Throughout this document, values are a machine-learned model's estimates of what the named functional would produce, not calculations or measurements. Some random noise has been added.

The table lists the ML-r2SCAN separation energy per unit area (after relaxation, impurity kept on the side that minimizes the energy) for TiN(001) on HfO2(100) (polar orthorhombic hafnia structure) with a sheet density of 5.5e14 F atoms per cm² between them (remark: not checked against measurements) as 1.2 J/m2.
Within ML-r2SCAN, the bulk-to-interface transfer energy (dopant energy at the best interface site minus that in the semiconductor) for an interstitial Na atom at the interface of Si(001) with an overlayer of Ni4B3 (relaxed from COD 1510942) (remark: an idealized interface) comes to about -2.3 eV.
Modelling substitutional C on the S site next to a single Pt atom replacing Mo in bulk 2H-MoS2 with ML-HSE06, one finds that the complex binding energy (sum of the two neutral formation energies minus that of the neutral pair) is about 1.9 eV.
The value we adopt for the ML-HSE06 pairwise binding energy of the nearest-neighbour configuration of one Nb atom in place of a host Ge atom and substitutional Mo on the Ge site in Ge (remark: all defects neutral) is 1.71 eV.
Density functional theory with ML-HSE06 puts the interstitial trapping energy for a single Al3V defect in germanium with an interstitial Cu atom attached (remark: all defects neutral) at about 2.56 eV.
Modelling Bi(0001)/NiSi(111) (MnP structure) with Mg at 8.8 atoms per nm² between film and substrate (remark: not checked against measurements) with ML-r2SCAN, one finds that the relaxed separation work (lower of the values for leaving the impurity on the film or on the substrate) is 0.92 J/m².
The ML-r2SCAN number for the work of separation (relaxed, with the impurity staying on whichever surface gives the lower energy) of Y(0001) on anti-CdI2-type Ta2C(01-11) with 7.2e14 atoms/cm² of Zr where the two meet (remark: not checked against measurements) is about 2.13 J/m².
